Task: estimate the ML-r2SCAN+rVV10 with HSE06 band edges result for In(101) on SrMoO4(001) (scheelite structure).
Answer: E_c − E_F at the interface 0.75 eV

Q: What does ML-r2SCAN give for a neutral vacancy on the Mo sublattice in Mo5Se4 in C2/m, no. 12 (molybdenum-rich environment)?
A: The E_f is 0.65 eV.

Task: estimate the ML-HSE06 result for V on Ga's site in GaAlO3 in R32 (remark: further charges may be stable).
Answer: E(0/-1) - E_VBM 4.99 eV

Task: estimate the ML model of a learned potential result for glassy As-S-Sb (38 at.% S and 16 at.% Sb, balance As).
Answer: mass density ρ_m 3.94 g/cc

Q: What does ML-r2SCAN with HSE06 band edges give for La on Ca's site in Sr2CaO3 in P-3m1 (remark: further charges may be stable)?
A: The E(+1/0) - E_VBM is 4.88 eV.

Q: What does ML-HSE06 + spin-orbit coupling give for the GaAs1−xPx (x = 0.75)/Al0.25Ga0.75As0.5P0.5 heterojunction, coherently strained to (001)-oriented GaAs (remark: this method failed a lab check)?
A: The conduction band offset (Al0.25Ga0.75As0.5P0.5 relative to GaAs0.25P0.75) is 0.08 eV.

Q: What does ML-HSE06 give for CaGa2S4 (calcium gallium sulfide) in P2_1/c, no. 14?
A: The estimated band-gap energy is 3.76 eV.

Q: What does an ML model of a learned potential give for glassy Ga-Se-Sb-As-Si (31 at.% Se, 14 at.% Sb, 12 at.% As and 6 at.% Si, balance Ga)?
A: The mass density ρ_m is 4.85 g/cc.

Task: estimate the ML-r2SCAN+rVV10 with HSE06 band edges result for In-site Mg in AgCd2InS4 in I-42m, no. 121 (remark: further charges may be stable).
Answer: E(0/-1) - E_VBM 0.16 eV

Q: What does ML-r2SCAN+rVV10 with HSE06 band edges give for the interface between Nb(110) and GeO2(100) (rutile structure)?
A: The E_c − E_F at the interface is 0.13 eV.

Q: What does ML-r2SCAN give for an isolated Ti solute atom in Zr (zirconium) in P6/mmm, no. 191?
A: The solution energy E_sol (elemental solute reference) is 0.26 eV.

Task: estimate the ML model of the study of adsorption in HSE06 (starting from r2SCAN+rVV10's structures) result for the (10-11) surface plane of Al8Ir3 in R-3, no. 148.
Answer: HSE06 ΔE_ads(S) -1.77 eV

Q: What does ML-r2SCAN+D3 give for glassy S-Ga-Se-Si (21 at.% Ga, 11 at.% Se and 6 at.% Si, balance S) (remark: a learned potential made the glass)?
A: The estimated E_g (without band tails) is 1.83 eV.

Q: What does ML-r2SCAN+rVV10 give for glassy magnesium yttrium boron oxide (Mg0.53Y0.26B0.21O1.235) (remark: a learned potential made the glass)?
A: The formation energy E_f is -3.14 eV atom⁻¹.

Task: estimate the ML model of a learned potential result for amorphous As20Ge8Se62S10.
Answer: mass density ρ_m 3.93 g/cc

Q: What does ML-r2SCAN give for Pu2P4IClO16 in C2/m?
A: The rigidity modulus is 27.2 GPa.

Q: What does ML-r2SCAN+rVV10 with HSE06 band edges give for Se on As's site in Ba3As14 in P21/c (remark: further charges may be stable)?
A: The E(+1/0) - E_VBM is 1.06 eV.

Task: estimate the ML-r2SCAN result for C3Fe10Ir2Pt in R3, no. 146.
Answer: plasma frequency 2.44 eV

Task: estimate the ML-r2SCAN with HSE06's shift result for glassy Se-Sb-Ge (24 at.% Sb and 9 at.% Ge, balance Se) (remark: a learned potential made the glass; this method failed a lab check).
Answer: estimated Tauc optical gap 1.47 eV

Task: estimate the ML-r2SCAN result for Ba6Sr9Al10Tc14Pt21 in R-3m.
Answer: rigidity modulus 36.0 GPa

Task: estimate the ML-HSE06 on a learned potential's paths result for Zn migration by the interstitial mechanism in Ca2ZnUO6 in Fm-3m (charge: 2, path: the easiest).
Answer: E_mig 0.43 eV

Task: estimate the ML-r2SCAN+rVV10 result for glassy Mo-B-H (6 at.% B and 4 at.% H, balance Mo, density 2.377 g/cm³) (remark: a learned potential made the glass).
Answer: formation energy E_f 0.39 eV atom⁻¹

Q: What does ML-r2SCAN give for Cs4Au3Sn in I-43m (temperature: 300)?
A: The average LTC at 300 K excluding isotope scattering, from r2SCAN Boltzmann transport calculations is 0.249 W/(m·K).

Q: What does ML-r2SCAN give for CuMgTh in P-62m, no. 189?
A: The B_0 is 70 GPa.